A fitted model's guesses for real and hypothetical materials (not simulated directly)

crystal  space group  functional  remark  result
AlNi$_{4}$Mn  C2/m, #12  ML-r2SCAN  -  plasma energy 4.0 eV
largely disordered CoSc gate electrode on a-HfO$_{2}$, interfacial oxygen 4.5 nm⁻²  -  ML-r2SCAN  a learned potential made the glass  W$_{sep}$ (unrelaxed) 4.0 J m⁻²
amorphous Ga21Si16S31Se32  -  an ML model of a learned potential  -  mass density 3.2 g cm⁻³
Ta-terminated Ta$_{2}$N(10−11) covered by Rh(111)  -  ML-r2SCAN+rVV10  this method failed a lab check  separation work 5.7 J m⁻²